Neural-network predictions for materials that may not exist

| Formula | Symmetry | Functional | Heat of formation [eV/atom] |
|---|---|---|---|
| CaY2Cs2O5 | P6_3, hexagonal | ML-r2SCAN meta-GGA | -2.89 |